# Values estimated by a neural network for materials that may not exist

With ML-r2SCAN+rVV10, we obtain for americium(III) oxychloride [#150] (for T = 300 K) a lattice thermal conductivity without isotope scattering of 3.6 W m⁻¹ K⁻¹.
With ML-hybrid DFT (HSE06), we obtain for a-Ge53Se47 (remark: a learned potential made the glass) an estimated band gap (tail states excluded) of 1.73 eV.
With ML-DFT (r2SCAN), we obtain for In in Pt at 450 K a grain-boundary segregation free energy ΔG_seg of -0.20 eV.
Calculations on LaTc on a-HfO2, with 4.5 O/nm² at the interface with ML-DFT (r2SCAN) (remark: a learned potential made the glass; this method failed a lab check) yield a Φ_m,eff of 3.34 eV.
With ML-r2SCAN+rVV10, we obtain for a diyttrium carbide (0001)/NbRh3(111) junction, fit 2 (remark: this method failed a lab check) an interface separation energy of 3.62 J m⁻².
Calculations on Sc3Hf6Y2PrO24 [#136] with ML-r2SCAN+U (remark: 4f levels left out) yield an estimated band gap of 1.26 eV.
Calculations on the (0001) surface of In6MoO12 [R-3] with ML-r2SCAN+rVV10 yield an ionisation energy of 7.17 eV.
Calculations on SrBeS2 [Pmc21] with ML-r2SCANh (remark: without LO-TO splitting) yield a highest Γ-point phonon frequency of 632 1/cm.
Calculations on ZnSr3Sb2Se7 [#15] with ML-r2SCAN+rVV10 yield an electron effective mass m* of 0.42 m₀.
With ML-DFT (r2SCAN), we obtain for a-Si0.85B0.15OxNy (N/(N+O) = 0.37) (remark: a learned potential made the glass) an ε_s of 5.12.
With ML-r2SCAN+rVV10, we obtain for Mn3SrSb8 [R-3m] a plasma energy of 2.80 eV.
Calculations on V3Si on BAs(110) with ML-DFT (r2SCAN) yield an interfacial energy per unit area (γ_int) of 1.13 J m⁻².